Estimates, from a fitted model

For each compound: ML-estimated second-order elastic constant C13 [GPa]; ML-estimated incompressibility [GPa]; ML-estimated energy of formation [eV/atom]; ML-estimated linear thermal expansivity [10⁻⁶/K]
EuClF 40.3 56 -3.5 20.5
Ca0.06Sr0.94BrF 35.2 50 -3.4 25.3
cesium holmium selenide CsHoSe2 23.5 40 -2.0 16.0
NiBrF 15.6 34 -1.4 18.0
InTe4P 18.2 20 -0.16 13.6
strontium nickel niobium carbide SrNi2Nb2C 89 140 -0.35 9.2
F2 2.73 4.0 -0.22 44.1
P0.08Cr1.92TeO6 149 200 -1.9 5.0
TiSe1.98S0.02 11.4 38 -1.2 17.0
Nb0.98V0.02O2 163 230 -2.8 4.8
cobalt germanide Co3Ge 106 190 -0.13 13.4
La6SiO11 85 130 -3.7 9.4
SiB2S5 11.7 19 -0.64 14.1
ZrSiC4 91 160 -0.10 4.7
CeBeSbO 42.3 79 -1.9 12.8
titanium germanide Ti5Ge4 (No. 92) 69 140 -0.73 11.0
Zr-Ti-Al compound ZrTi0.6Al2.4 (No. 139) 59 110 -0.54 11.5
Si3S5 10.1 18 -0.78 13.8
BaFeGeO4 57 80 -2.3 9.8
potassium barium molybdenum oxide K2BaMo2O8 29.2 39 -2.4 23.7
KRbSO4 18.2 29 -2.1 35.9
Zr-Fe-Sn compound Zr9FeSn2 67 110 -0.39 9.9
CsNiCl2.88I0.12 10.1 22 -1.6 29.5
calcium hydride fluoride (CaHF) 36.6 62 -2.5 19.5
yttrium cobalt iron carbide YCo2Fe2C 98 150 -0.28 9.5
PdCO3 62 65 -1.1 13.4